Estimates from a network trained on simulations for known or invented materials (not first-principles results)

We ran ML-r2SCAN on SnRuTe [P21/c] and found that its ε(0) is 34.0. When HfSe2(0001) (P-3m1) covered by OsSi(100) (P213) is calculated with ML-r2SCAN+rVV10 with HSE06 band edges, the valence band offset Ev(film) − Ev(substrate) is 0.58 eV. When the (001) surface of Ni2MoO5 [I41/amd] is calculated with ML-r2SCAN+U, the ionization potential (IP) is 6.85 eV. When Li on Mg's site in CuMg2AlS4 [I-42m] is calculated with ML-HSE06 (remark: further charges may be stable), the (-/0) defect level above the top of the valence band is 0.60 eV. We ran ML-r2SCAN+rVV10 on a (3-1-21)-oriented surface of Ba6WO6Br6 [R-3] and found that its γ_surf is 0.47 J m⁻². We ran ML-r2SCAN on Sc5La2O3 [C2/m] and found that its incompressibility is 82 GPa. When Mg2BeSnTe4 [I-4] is calculated with ML-r2SCAN, the ε(0) is 13.5. We ran ML-r2SCAN+rVV10 on LaSe3 [P21/m] (temperature: 300) and found that its lattice contribution to the thermal conductivity at 300 K (directional average, single isotope per element, r2SCAN + BTE) is 1.98 W/(m·K). We ran ML-r2SCAN on NiNb2N4 [C2/c] and found that its G is 89 GPa. We ran an ML model of a dielectric-dependent hybrid+SOC on the interface of Sr0.5Pb0.5HfO3 with Ba0.5Pb0.5HfO3, strained to Sr0.5Pb0.5TiO3 (001) (remark: this method failed a lab check) and found that its conduction band offset Ec(second layer) − Ec(first layer) is -0.36 eV. When a (11-21)-oriented surface of Ca2In [P-62m] is calculated with ML-RPBE, the RPBE ΔE_ads(*H) is -0.69 eV. We ran ML-r2SCAN+rVV10 on C5H12BrNO [P21/m] and found that its G is 5.6 GPa. When P and Fe on each other's sites in Ac3FeSbP3 [R3m] (charge: 0) is calculated with ML-r2SCAN, the ΔE for site exchange of a nearby atom pair is 2.73 eV. We ran ML-r2SCAN+rVV10 on melt-quenched amorphous SiO2–ZrO2–B2O3 (68 mol% SiO2, 28.9 mol% ZrO2, 3.1 mol% B2O3) (remark: a learned potential made the glass) and found that its elastic modulus (E) is 67 GPa. We ran ML-r2SCAN+rVV10 on melt-quenched amorphous In7Sb24Se69 (at.%) (remark: a learned potential made the glass) and found that its formation energy E_f is -0.15 eV per atom. When the (012) surface of CsLiBaP2O7 [P21/c] is calculated with ML-r2SCAN, the γ_surf is 0.43 J m⁻². When ScNi3 [R-3m] is calculated with ML-r2SCAN, the formation energy per atom is -0.41 eV per atom. We ran ML-r2SCAN on a dilute N solute in fcc Mg and found that its heat of solution with respect to the pure elemental solute is -0.97 eV. When monolayer SnO on Cu(100) is calculated with ML-r2SCAN+rVV10, the unrelaxed W_sep is 1.24 J m⁻². We ran ML-r2SCAN on GdAg2Si2 [I4/mmm] and found that its unscreened plasma frequency is 4.13 eV. We ran ML-r2SCAN on ZnMoO4 [F-43m] (remark: without LO-TO splitting) and found that its ω_max(Γ) is 1020 1/cm. When a (110)-oriented surface of GeB [F-43m] is calculated with ML-r2SCAN+rVV10, the ionization potential (IP) is 4.97 eV. When NiBr2(0001) (R-3m) contacted by TmAu(100) (Pm-3m) is calculated with ML-r2SCAN+rVV10 with HSE06 band edges (remark: this method failed a lab check; 4f levels left out), the barrier height ΦBn is 1.07 eV. When Si and B on each other's sites in YTa4SiB8 [Cm] (charge: 0) is calculated with ML-r2SCAN, the ΔE for site exchange of a nearby atom pair is 1.55 eV.